At the ML-r²SCAN level, TiAuAl2 (P4/mmm) shows a reflectivity (550 nm) of 47.6 %.
At the ML-r²SCAN level, Be4GeSi (Cmmm) shows a reflectivity (550 nm) of 48.4 %.
According to ML-r²SCAN, RuPdMoW (Pmmm) has a reflectivity (550 nm) of 63.6 %.
According to ML-r²SCAN, Pd3Ta4 (P6/mmm) has a reflectivity (550 nm) of 59.6 %.